Estimates, from a fitted model

For each compound: ML-estimated fundamental band gap [eV]; ML-estimated volume per atom V₀ [Å³]; ML-estimated electronic permittivity; ML-estimated thermal conductivity [W/(m K)]; ML-estimated elastic modulus [GPa]
Ag3SnGa3S8: 2.32 22 5.7 0.76 50
Na2RbP: 1.12 27 6.2 1.23 28
P2_1/c P1.42As0.58O3: 4.47 15.1 3.00 3.02 33
P4/nmm BiLiOTe0.34Se0.66: 0.79 18.9 9.8 0.85 63
MgNd2Se4: 2.20 27 6.4 1.60 60
R3m InCaSbTe: 1.06 33 9.9 1.49 36
AlLiS2: 4.84 19.7 4.00 10.4 60
Ca0.1Sr1.9CrTaO6: 2.74 12.3 4.51 3.25 250
CsPb0.05Sn0.95Cl3: 2.62 34 4.25 0.76 26
Bi2O0.5Se2.5: 0.43 26 22.3 0.80 57
Cu2Zn0.32Cd0.68SnS4: 1.38 21 7.4 2.89 69
BaCu0.49In1.51P2: 1.10 25 10.4 2.08 80
TaIn4Te2P6S18: 1.97 25 5.9 1.20 25
K2Ge2O5: 4.96 16.3 2.56 2.69 59
Gd0.05Sc0.95TiO3: 1.48 10.8 4.56 4.00 200
Li2In2SiAg2Se7: 1.97 25 5.9 0.68 39